Estimates, from a fitted model

Columns: ML-estimated fundamental gap [eV]; ML-estimated mean atomic volume [Å³ per atom]; ML-estimated Debye temperature [K]; ML-estimated enthalpy of formation from the elements [eV per atom]; ML-estimated bulk modulus [GPa]
Ba₂CaPd₂F₁₀ (barium calcium palladium fluoride) = 3.34, 16.26, 278, -3.2, 59
Y0.8La0.2PO4 = 8.15, 12.31, 527, -3.4, 132
LiAlS2 = 4.84, 19.69, 420, -1.5, 50
orthorhombic Pd₀.₉₄Cu₀.₀₆I₂O₆ (Pbca, orthorhombic) = 1.45, 14.95, 213, -0.38, 29.8
EuZn2InTe4 = 1.39, 30.4, 172, -0.8, 33.9
Cd₂GePbSe₆Tl₂ = 1.61, 27.9, 143, -0.48, 26.4
tetragonal Fe-Ga-Al compound FeGa₂.₂₆Al₀.₇₄ (P4₂/mnm, tetragonal) = 0.35, 15.69, 426, -0.23, 101
As₃FeLiS₆ = 1.23, 20.7, 258, -0.45, 30.9
CeCoO₃ (cerium cobalt oxide) = 1.84, 11.81, 405, -2.7, 160
K₄Al₄Ag₉S₁₂ (potassium aluminum silver sulfide) = 2.57, 22.8, 212, -0.8, 41.5
W0.99Pd0.01S2 = 2.02, 17.78, 253, -0.9, 57
LuSc₀.₅Al₀.₅Fe₂O₆ = 2.00, 10.98, 519, -2.7, 185
Ag₂GeP₄Zn₃ = 1.12, 18.50, 309, -0.22, 77
Al₃NdS₆ = 2.81, 20.9, 344, -1.6, 59
KYbGeS4 = 2.06, 24.7, 218, -1.4, 31.3
AsMgOSm = 2.00, 18.79, 361, -2.3, 85